Predictions of a model fitted to DFT for possibly hypothetical materials

When Nd3SbO7 (Cmcm) is calculated with ML-PBE0, the cell volume per atom is 14.4 Å³/atom. When ZnAlSbSe4 (I-4) is calculated with ML-r2SCAN+rVV10, the largest gap in the phonon spectrum is 81 1/cm.